# Estimates from a network trained on simulations (not simulated directly)

Ba2Na2Zn2CdAs4 (C2/m) | ML-r²SCANh | static dielectric constant κ: 20.0
Th4ZnGeN2 (P-6m2) | ML-DFT (r2SCAN) | free-carrier plasma frequency: 3.10 eV
Mg2YWO6 (P4/n) | ML-r²SCAN+U | estimated energy gap: 1.75 eV
BaGeTe3 (C2/m) | ML-hybrid DFT (HSE06) | estimated energy gap: 0.82 eV
Ca3Si2As4 (P21/c), (141) facet, from the bulk band edges | ML-DFT (r2SCAN) | ionization energy: 4.33 eV
LuGa24Al7N32 (P1) | ML-DFT (r2SCAN) | static dielectric constant κ: 9.8
AgZn2GaTe4 (Cm) | ML-r²SCAN+rVV10 | mean κ_lat at room temperature with no phonon–isotope scattering (r2SCAN phonon BTE): 2.60 W/(m K)
amorphous Si62Al27Ca11 oxynitride with 31% N | ML-DFT (r2SCAN) (remark: a learned potential made the glass) | dielectric constant κ (static): 7.5